Read every value below as a machine-learned estimate of what the stated method would give, not as a calculation or measurement. Some random noise has been added.

Result for Cr on Be's site next to Mg on Be's site in wurtzite BeO (P63mc), ML-HSE06 level, E_bind for neutral defects (energy cost of separating the pair): 0.9 eV.
Checked the ML-r2SCAN best-site segregation energy for nitrogen substituting for Si in the interfacial region of amorphous Al2Hf2O7/Si(001) (remark: an idealized interface; a learned potential made the glass) and got -1.79 eV.
The best-site segregation energy (interface minus semiconductor interior) obtained with ML-r2SCAN for the S_i defect where Au meets Si(110) (remark: an idealized interface) is -1.3 eV.
Evaluating the binding energy (positive if they attract) (between neutral defects) for a F-for-C substitution neighboring a La-for-Si substitution in 3C-silicon carbide with ML-HSE06 gives 3.7 eV.
In the case of the RuAl(110)/MoB2(10-14) stack with an amount of oxygen equivalent to 0.25 ML between the layers (remark: not checked against measurements), the relaxed interfacial work of separation from ML-r2SCAN is 2.3 J/m^2.
Next is a single hydrogen interstitial at the interface between Er5Si3 (Mn5Si3 type) and Ge(111) (remark: an idealized interface), where ML-r2SCAN puts the segregation energy (energy change on moving the dopant from inside the semiconductor to its most stable interface site) at -2.0 eV.
For an interstitial scandium atom located at the Ge(001)/YSb boundary (remark: an idealized interface), the solute segregation energy (energy with the dopant at its preferred interface site less that with it in the semiconductor) at the ML-r2SCAN level of theory is -1.42 eV.
Modelling an interface between amorphous Ti0.8B0.2O1.63N0.18 and SiGe(001) containing a substitutional tellurium atom (remark: an idealized interface; a learned potential made the glass) with ML-r2SCAN, one finds that the bulk-to-interface segregation energy is -1.1 eV.
ML-HSE06 | H on Si's site next to interstitial Hf in zinc-blende SiGe (F-43m, an ordered alloy) | association energy (neutral pair from neutral constituents, energy released on pairing) | about 2.96 eV
Note on one titanium atom in an interstitial position added to a monovacancy with four In substituted in its first shell in diamond-cubic germanium: interstitial trapping energy (energy before capture minus energy after, neutral charge states throughout) with ML-HSE06 is 1.4 eV.
The ML-r2SCAN functional places the segregation energy (final minus initial energy as the dopant leaves the semiconductor interior for the best interface site) for copper at an interstitial site at an interface site in the Zr2Rh/Ge(111) stack (remark: an idealized interface) at -1.7 eV.
For the binding energy (positive if they attract) (between neutral defects) of the Cd_B-Hfᵢ complex in c-BN, ML-HSE06 yields about 3.9 eV.
ML-HSE06 pairing energy for neutral defects (> 0 is attractive) for the Ag(Si)–Ga(Si) complex in Si: about 0.80 eV.
The entry for Ga(010) on CoSi(001) with 3.1e14 chlorine atoms per square centimetre where the two meet (remark: not checked against measurements) records the ML-r2SCAN relaxed separation work (lower of the values for leaving the impurity on the film or on the substrate) as 1.2 J/m^2.
The value we adopt for the ML-HSE06 pair binding energy (isolated defects minus complex) for neutral pair from neutral constituents of the complex formed by a monovacancy and Ti at a substitutional site in diamond-cubic Ge is 1.91 eV.
